Estimates, from a fitted model

For each compound: ML-estimated forbidden gap [eV]; ML-estimated static dielectric constant; ML-estimated melting point [kelvin]; ML-estimated heat of formation [eV/atom]; ML-estimated Young's modulus [GPa]
Ru2MnO6, 0.39, 18.1, 1623, -1.33, 240
K4Zr3Te14, 0.90, 16.2, 1089, -0.87, 33
Ba5Nb0.8V2.2O12F, 3.85, 12.3, 1793, -3.17, 79
CuTi0.89Mn1.11S4, 0.61, 19.8, 1254, -1.03, 80
Be0.16Ni0.84O, 3.91, 11.5, 2067, -1.51, 240
BaFe3AgBrO4, 1.80, 12.3, 1459, -1.61, 71
CeSeCl, 2.10, 13.5, 1629, -2.44, 75
ruthenium tetrabromide (RuBr4), 1.27, 6.0, 460, -0.39, 18
Rb2B4PbO9, 3.03, 7.0, 1072, -2.31, 58
Nd2MnCoO6 (P21/c), 1.24, 17.7, 1868, -2.81, 170
BaPO3Cl, 7.24, 8.6, 1315, -2.98, 61
BaPr0.8La1.2ZnO5, 4.53, 26.9, 1901, -3.15, 150
K1.9Rb0.1TiSi3O9, 4.17, 9.6, 1408, -3.02, 120
Co0.49Sn0.51O2, 1.65, 15.7, 1516, -1.44, 240
Al2SiPbO6, 4.67, 13.6, 1501, -2.89, 140
Co6P5Cl3O15, 3.94, 6.5, 1214, -1.93, 78
VAg(ClO4)2, 2.56, 8.0, 466, -0.50, 30
Sn0.98Si0.02Ta2S6 (R3), 1.07, 47.9, 1343, -0.90, 62
Ba6Sm3Al5ZnSe19, 2.59, 13.0, 1455, -1.83, 54
Na2SrSn0.2Ge0.8S4, 3.55, 10.8, 1279, -1.38, 41
K0.97Cs0.03CaVO4, 3.69, 9.1, 1552, -2.79, 71
As0.33GaSb0.67, 0.70, 15.1, 1068, -0.27, 90
Cd0.99Zn0.01S, 2.45, 8.6, 1670, -0.78, 49
Ga0.69In0.31Se, 1.68, 11.6, 1029, -0.70, 43